Output of a DFT surrogate for real and hypothetical materials:

Task: estimate the ML-DFT-HSE06 result for Mg2Ca2Te3I2 (I-4m2).
Answer: predicted energy band gap 3.02 eV

Task: estimate the ML-DFT-HSE06 result for K3Rb3Ni2Ag4F18 (P-3m1).
Answer: predicted energy band gap 0.00 eV

Task: estimate the ML-DFT-HSE06 result for Mn4GaGe3 (R3).
Answer: predicted energy band gap 0.00 eV

Q: What does ML-DFT-HSE06 give for Sr2GeTe2S2 (P21/m)?
A: The predicted energy band gap is 1.09 eV.

Task: estimate the ML-DFT-HSE06 result for CsAgZnTe2 (I-4m2).
Answer: predicted energy band gap 1.78 eV

Task: estimate the ML-DFT-HSE06 result for Ga4CaCr3F12 (R-3).
Answer: predicted energy band gap 2.67 eV

Task: estimate the ML-DFT-HSE06 result for La3SbP2 (Immm).
Answer: predicted energy band gap 0.00 eV

Q: What does ML-DFT-HSE06 give for Mg2ScNbAs4 (P2/m)?
A: The predicted energy band gap is 0.00 eV.

Q: What does ML-DFT-HSE06 give for Mg8PbGe7As12P4 (P-1)?
A: The predicted energy band gap is 1.21 eV.

Q: What does ML-DFT-HSE06 give for CoFeAsO4 (P4122)?
A: The predicted energy band gap is 2.71 eV.

Task: estimate the ML-DFT-HSE06 result for TmAgTe2 (P-3m1) (remark: 4f levels left out).
Answer: predicted energy band gap 1.26 eV

Q: What does ML-DFT-HSE06 give for LiTlBa2Mg4W2O8(AsO4)4 (C2)?
A: The predicted energy band gap is 3.89 eV.

Q: What does ML-DD-r2SCANH with spin-orbit coupling give for Na3Al3Cu3Bi7S18 (R3)?
A: The predicted energy band gap is 1.61 eV.

Task: estimate the ML-DFT-HSE06 result for LaAs3O9·3H2O (P-6).
Answer: predicted energy band gap 5.62 eV

Q: What does ML-DFT-HSE06 give for GeSb2O6 (P312)?
A: The predicted energy band gap is 2.61 eV.

Task: estimate the ML-DFT-HSE06 result for Sm5Si2GaO13 (P-1) (remark: 4f levels left out).
Answer: predicted energy band gap 6.05 eV